formula & symmetry & theory & remark & result \\
\hline
Pnna BiNbO4(010) on Fm-3m CrN(100) & - & ML-r²SCAN+rVV10 with HSE06 band edges & - & valence band offset Ev(film) − Ev(substrate) -2.09 eV \\
Co6Ta4HfGe4C5 & No. 11 & ML-r2SCAN & - & predicted energy band gap 0.00 eV \\
InGaP (In fraction 0.125)/InGaAs (In fraction 0.4375) heterostructure, pseudomorphic on GaAs0.5P0.5(110) & - & ML-HSE06 + spin-orbit coupling & this method failed a lab check & valence band offset Ev(first layer) − Ev(second layer) -0.81 eV \\
β-Al0.5In0.5GaO3/β-Al0.25In0.5Ga1.25O3 on β-AlIn0.5Ga0.5O3(001) & - & an ML model of a dielectric-dependent hybrid + spin-orbit coupling & this method failed a lab check & conduction band offset Ec(second layer) − Ec(first layer) -0.15 eV \\